Rough figures, taken from calculations and perturbed at random.

Result for Al₀.₂₅Ga₀.₇₅As on (001) GaAs with P substitution for As at the interface (1.56·10¹⁴ at./cm²), approximate HSE06 level, segregation energy (from the interior of Al0.25Ga0.75As): 0.02 eV.
In approximate HSE06, the binding energy (positive if they attract) (Fermi level at the conduction band's bottom) associated with the fluorine-sodium pair (FO–NaZn) in ZnO (remark: a level of Na_Zn may be missing) is about 0.7 eV.
When the carbon-sulfur pair (CO–SO) in alpha-quartz SiO₂ (#154) is treated with approximate HSE06, the binding energy (positive if they attract) (between neutral defects) is 0.9 eV.
The approximate HSE06 prediction for the migration barrier (along [0 0 1]) of migration of the vanadium interstitial in ZrSiO₄ (#141, zircon-type, q = +2, unpaired electrons: 3) is 0.8 eV.
For reference, the approximate r2SCAN lowest energy found relative to the nearest pair (charge -4, 4.17 Å apart) for the carbon-magnesium pair (CO–MgHf) in ordered Hf₀.₅Zr₀.₅O₂ (#7, ordered alloy phase) is about -0.70 eV.
In approximate r2SCAN, the partition energy (inside Al0.25Ga0.75N less inside GaN) associated with Mg incorporated on Al or Ga sites at the Al₀.₂₅Ga₀.₇₅N/GaN(0001) heterojunction interface (2.85·10¹⁴ at./cm²) is about 0.06 eV.
The approximate r2SCAN (Ansatz, on a learned potential's structure, mesh ang: 32) segregation energy per defect for a Σ13(320) GB in Rh with S_i (site 1) + Si_Rh (roomy site) + P_Rh (tight site) is -1.09 eV.
Approximate r2SCAN puts the segregation energy (from the interior of Si) for N in place of Ge or Si at the interface of Si0.5Ge0.5 on Si(110) (1.19×10¹⁴ per cm²) (remark: another sort of site lies lower; the alloy is an ordered stand-in) at -0.21 eV.
For the binding energy (positive if they attract) (between neutral defects) of the nitrogen-tin pair (NO–SnZn) in ZnO, approximate HSE06 yields 3.39 eV.
Estimated energy relative to the main interface site (in place of Si, in the interior of Si) for Sn_Ge or Sn_Si at the Si₀.₅Ge₀.₅/Si(110) interface (1.19·10¹⁴ at./cm²) (remark: the alloy is an ordered stand-in) (approximate HSE06): about 0.01 eV.
